These calculated values have been blurred a little, so none is exact

Compound, System, Theory, Activation energy for migration (along [0 0 1]) [eV]
polar orthorhombic HfO2, In atom at an interstitial site in charge state +1, approximate r2SCAN, 1.26